| formula | space group | theory | lowest bare plasma energy over all polarisations [eV] |
|---|---|---|---|
| LaNiSr5 | No. 123 | ML-r2SCAN meta-GGA | 1.6 |
| Y2MgGeC | P4/mmm | ML-r2SCAN meta-GGA | 1.7 |
| Rh4Ga3Si | P4/mmm | ML-r2SCAN meta-GGA | 4.6 |
| Mg2Co2As3 | No. 166 | ML-r2SCAN meta-GGA | 2.3 |
| V2PdZn | No. 123 | ML-r2SCAN meta-GGA | 3.7 |
| SrPtGeN | No. 129 | ML-r2SCAN meta-GGA | 2.8 |
| Y4Pt2Bi | Cmcm | ML-r2SCAN meta-GGA | 1.6 |
| Mn12WGa3 | No. 139 | ML-r2SCAN meta-GGA | 2.3 |
| ScNiAl | No. 189 | ML-r2SCAN meta-GGA | 3.5 |
| AuPt3Ag9 | No. 12 | ML-r2SCAN meta-GGA | 5.5 |
| Ba2MgAl3 | No. 69 | ML-r2SCAN meta-GGA | 1.7 |
| Hf3Sc5Mn2Fe5Co5 | No. 157 | ML-r2SCAN meta-GGA | 1.8 |
| Nb2In3Cu15Pt20 | No. 65 | ML-r2SCAN meta-GGA | 3.5 |
| La5ZnIn3 | P63/mcm | ML-r2SCAN meta-GGA | 1.6 |
| SrCuGe | Pnma | ML-r2SCAN meta-GGA | 2.0 |
| Ge2Co4Ga5 | No. 69 | ML-r2SCAN meta-GGA | 2.3 |
| Y5P4S | C2/m | ML-r2SCAN meta-GGA | 3.4 |
| Sc5CoGa4 | P4/mmm | ML-r2SCAN meta-GGA | 2.2 |
| AgHfSnS3 | Pmma | ML-r2SCAN+rVV10 | 1.1 |
| MnZnGe | No. 59 | ML-r2SCAN meta-GGA | 2.5 |
| Sc5WIr4 | No. 123 | ML-r2SCAN meta-GGA | 3.1 |
| Ca2InAu4Al3 | P-4m2 | ML-r2SCAN meta-GGA | 3.7 |
| Ti2CuGe | No. 123 | ML-r2SCAN meta-GGA | 2.7 |
| Sc3GeAs | No. 63 | ML-r2SCAN meta-GGA | 1.8 |
| La2CaRh | No. 63 | ML-r2SCAN+rVV10 | 2.2 |
| Ca3Mg8Al3 | No. 71 | ML-r2SCAN meta-GGA | 3.6 |
| Ti3GeC2 | No. 194 | ML-r2SCAN meta-GGA | 4.1 |
| Ti4GaC2P | No. 187 | ML-r2SCAN meta-GGA | 2.2 |
| TiCrN | No. 189 | ML-r2SCAN meta-GGA | 2.0 |
| Mg3Sc2Al4Ga2Ru | No. 99 | ML-r2SCAN meta-GGA | 2.8 |
| CaPtAl | No. 194 | ML-r2SCAN meta-GGA | 4.8 |
| In5Ga4Al2 | No. 12 | ML-r2SCAN meta-GGA | 5.8 |